Estimates for ideal, clean interfaces

Calculations on the PdSb2(100)/Ta2GaC(0001) interface with ML-estimated r2SCAN+rVV10 yield an ideal work of separation of 2.83 J/m2. Calculations on the interface between Bi(0001) and MgB2(10−11) with ML-estimated r2SCAN+rVV10 (remark: this method has passed no lab check, and failed one on pairs that react) yield an ideal work of separation of 0.93 J/m2. With ML-estimated r2SCAN+rVV10, we obtain for the HfB2(11-20)/PtSi(011) interface an ideal work of separation of 3.88 J/m2. With ML-estimated r2SCAN+rVV10, we obtain for the Lu(0001)/InP(110) interface (remark: this method failed a lab check: work of separation) an ideal work of separation of 2.44 J/m2. Calculations on the AuSn4(010)/PrCd(111) interface with ML-estimated r2SCAN+rVV10 yield an ideal work of separation of 2.17 J/m2. With ML-estimated r2SCAN+rVV10, we obtain for the monoclinic MoO2(100)/CaPdF6(01-12) interface (remark: this method failed a lab check: work of separation) an ideal work of separation of 2.57 J/m2. With ML-estimated r2SCAN+rVV10, we obtain for the ZrTe2(0001)/SrMg2As2(10-11) interface (remark: this method failed a lab check: work of separation) an ideal work of separation of 0.43 J/m2. Calculations on Cmce Ga(111) on Pnma LaAsTe(001) with ML-estimated r2SCAN+rVV10 (remark: this method failed a lab check: work of separation) yield an ideal work of separation of 1.03 J/m2. With ML-estimated r2SCAN+rVV10, we obtain for the interface between Be(0001) and corundum-type Al2O3(11−20) (remark: this method failed a lab check: a work of adhesion's change between two substrates) an ideal work of separation of 1.16 J/m2. With ML-estimated r2SCAN+rVV10, we obtain for the CaWO4(001)/BaNb2O6(010) interface an ideal work of separation of 0.64 J/m2. With ML-estimated r2SCAN+rVV10, we obtain for P6/mmm TaB2(10-11) on Fm-3m NaI(100) (remark: this method failed a lab check: work of separation) an ideal work of separation of 0.4 J/m2. Calculations on Pb(001) on Ta2O5(110) (B-type pentoxide structure) with ML-estimated r2SCAN+rVV10 (remark: this method failed a lab check: a work of adhesion's change between two substrates) yield an ideal work of separation of 0.63 J/m2. With ML-estimated r2SCAN+rVV10, we obtain for P4/mcc TaTe4(100) on Fm-3m Co2MnSi(111) an ideal work of separation of 2.12 J/m2. Calculations on the BaMg2Bi2(0001)/SeO2(100) interface with ML-estimated r2SCAN+rVV10 yield an ideal work of separation of 0.88 J/m2. Calculations on the BP(111)B/ScCl3(0001) interface with ML-estimated r2SCAN+rVV10 yield an ideal work of separation of 0.22 J/m2. Calculations on the Cr5B3(001)/CuCl(110) interface with ML-estimated r2SCAN+rVV10 (remark: this method failed a lab check: work of separation) yield an ideal work of separation of 2.49 J/m2. With ML-estimated r2SCAN+rVV10, we obtain for Pnma Co2Si(001) on Cmcm TiSi2(010) an ideal work of separation of 4.49 J/m2. Calculations on the interface between Y(0001) and Ti-terminated Ti5Si3(0001) with ML-estimated r2SCAN+rVV10 (remark: this method has passed no lab check, and failed one on pairs that react) yield an ideal work of separation of 2.66 J/m2. Calculations on the Ag2F(10-10)/ScGe(001) interface with ML-estimated r2SCAN+rVV10 yield an ideal work of separation of 2.49 J/m2. Calculations on the HfB2(11-20)/BaMg2P2(10-11) interface with ML-estimated r2SCAN+rVV10 (remark: this method failed a lab check: work of separation) yield an ideal work of separation of 1.52 J/m2. Calculations on the Ba3P2O8(0001)/K3P(10-10) interface with ML-estimated r2SCAN+rVV10 yield an ideal work of separation of 0.79 J/m2. With ML-estimated r2SCAN+rVV10, we obtain for the ScSe(100)/Li3Sb(110) interface (remark: this method failed a lab check: work of separation) an ideal work of separation of 0.61 J/m2. With ML-estimated r2SCAN+rVV10, we obtain for the RbF(100)/K2Se3(010) interface an ideal work of separation of 0.34 J/m2. Calculations on Pnma Co2Si(001) on Pm-3m ThRh3(110) with ML-estimated r2SCAN+rVV10 yield an ideal work of separation of 4.46 J/m2.